{"compound": "ReTeSe bilayer", "method": "ML-r2SCAN+rVV10", "remark": "this method failed a lab check", "ideal work of separation [J/m²]": 0.338}
{"compound": "Mo2Rh3Zn", "space_group": "#123", "method": "ML-r2SCAN meta-GGA", "predicted band gap E_g [eV]": 0.00}
{"compound": "Y3Pt4Mg2", "space_group": "#12", "method": "ML-r2SCAN meta-GGA", "bulk modulus B [GPa]": 99}
{"compound": "Li7IrO6", "space_group": "#146", "method": "ML-r2SCAN meta-GGA", "ΔE_f [eV per atom]": -1.77}
{"compound": "Cu alloyed with Rh (T = 500 K)", "method": "ML-r2SCAN meta-GGA", "ΔG_seg at grain boundaries [eV]": -0.13}
{"compound": "CrSe5", "space_group": "#63", "method": "ML-r2SCAN+rVV10", "ΔE_f [eV per atom]": -0.26}
{"compound": "Tb3Ga5", "space_group": "Pnma", "system": "(112) surface", "method": "ML-r2SCAN meta-GGA", "γ_surf [J/m²]": 1.22}
{"compound": "CaY2Te4", "space_group": "Imma", "method": "ML-HSE06 hybrid DFT", "electronic part of the relative permittivity (ε_el)": 7.05}